Surrogate-model predictions

formula	functional	remark	W_sep [J m-2]
Fd-3m Ti2C(110) on Pm-3m CoAl(110)	surrogate r2SCAN+rVV10	-	3.5
hexagonal Pt2B(10-10) covered by cubic CoGa(110)	surrogate r2SCAN+rVV10	-	3.4
orthorhombic Sr2SnS4(010) covered by A15 W(110)	surrogate r2SCAN+rVV10	this method failed a lab check: work of separation	2.1
cubic Ba2MgWO6(100) covered by cubic Ca(100)	surrogate r2SCAN+rVV10	this method failed a lab check: work of separation	2.5
tetragonal Pd4S(110) covered by orthorhombic Pd3S(001)	surrogate r2SCAN+rVV10	-	3
tetragonal SnO2(101) covered by orthorhombic V6Si5(110)	surrogate r2SCAN+rVV10	this method failed a lab check: work of separation	2.9
cubic Mg2Sn(111) covered by monoclinic Nb2O5(100)	surrogate r2SCAN+rVV10	-	1
tetragonal Ta2Ni(110) covered by cubic NbO(110)	surrogate r2SCAN+rVV10	-	4
interface between Fe(110) and FeB-structured TiSi(001)	surrogate r2SCAN+rVV10	this method has passed no lab check, and failed one on pairs that react	3.9
rhombohedral Bi2Te2Se(0001) covered by hexagonal Mg(10-11)	surrogate r2SCAN+rVV10	this method failed a lab check: work of separation	0.8
γ-KNO3(11-20) covered by tetragonal CuAl2(110)	surrogate r2SCAN+rVV10	this method failed a lab check: work of separation	1.2
cubic PbSe(110) covered by orthorhombic Ni2Si(001)	surrogate r2SCAN+rVV10	this method failed a lab check: work of separation	1.5
Pm-3n Nb3Ge(110) on P4/mmm MnPd(110)	surrogate r2SCAN+rVV10	-	3.5
Pm-3m RuAl(110) on P41212 SiO2(101)	surrogate r2SCAN+rVV10	this method failed a lab check: work of separation	2.4
γ-Ni(111) covered by rhombohedral PdCoO2(01-12)	surrogate r2SCAN+rVV10	-	2.7
tetragonal TiAl(101) covered by NaCl-type TbAs(100)	surrogate r2SCAN+rVV10	-	1.9
cubic MgAl2O4(110) covered by pyrite CuS2(110)	surrogate r2SCAN+rVV10	this method failed a lab check: work of separation	1.1
wurtz-stannite AgCd2GaS4(100) covered by hexagonal AuSn(10-11)	surrogate r2SCAN+rVV10	this method failed a lab check: work of separation	0.8
hexagonal CdS(11-20) covered by rhombohedral ZnCO3(10-14)	surrogate r2SCAN+rVV10	-	0.3
orthorhombic Nb3B4(001) covered by Cu3Au-type VIr3(111)	surrogate r2SCAN+rVV10	-	5
orthorhombic Cu3Sn(001) covered by orthorhombic Ru2Si(010)	surrogate r2SCAN+rVV10	-	2.9
B1 TbTe(100) covered by Cu3Au-type HfIr3(100)	surrogate r2SCAN+rVV10	-	3
tetragonal CoPt(101) covered by TiAl3-type NbGa3(101)	surrogate r2SCAN+rVV10	-	3.6
rhombohedral AlF3(01-12) covered by trigonal MgBe2N2(0001)	surrogate r2SCAN+rVV10	-	0.4
cubic CoSi2(110) covered by rhombohedral perovskite LaCuO3(01-12)	surrogate r2SCAN+rVV10	-	4.7
cubic LaPd3(111) covered by hexagonal BaAg5(0001)	surrogate r2SCAN+rVV10	-	2.2
tetragonal ZnSnP2(110) covered by tetragonal ZnGeAs2(110)	surrogate r2SCAN+rVV10	-	1.8
hexagonal Co(0001) covered by fcc Cu(100)	surrogate r2SCAN+rVV10	-	3.5
cubic TiNiSn(110) covered by antiferroelectric PbZrO3(100)	surrogate r2SCAN+rVV10	-	1.3
Chevrel-phase Mo3Te4(01-12) covered by cubic Ta3Al2C(110)	surrogate r2SCAN+rVV10	-	2
orthorhombic InSbS3(001) covered by orthorhombic TiGe2(111)	surrogate r2SCAN+rVV10	this method failed a lab check: work of separation	0.5
Cmce LaOS(111) on Fm-3m PbF2(111)	surrogate r2SCAN+rVV10	-	0.7